Rough figures, taken from calculations and perturbed at random

h-BN in P6_3/mmc, Si–Mg defect pair (Si_{B}–Mg_{B}) by approximate HSE06 hybrid DFT => (+/0) charge transition level above the VBM 1.23 eV
HfSiO4 in I41/amd, N on O's site next to N on O's site by approximate HSE06 hybrid DFT => (+/0) charge transition level above the VBM 2.38 eV